Surrogate-model predictions

At the ML-r2SCAN+rVV10 level, an Au(110) [Fm-3m]/SrBi$_{2}$Ta$_{2}$O$_{9}$(100) [Cmc2$_{1}$] junction (remark: this method failed a lab check: work of separation) shows a work of separation of 0.96 J/m².
According to ML-r2SCAN+rVV10, I4/mcm Ta2Si(211) on Im-3m Mo(110) has a work of separation of 5.48 J/m².